ML-r2SCAN+rVV10 gives a-(Ga2O3)0.55(TiO2)0.45 (remark: a learned potential made the glass) an energy of formation from the elements of -2.42 eV/atom.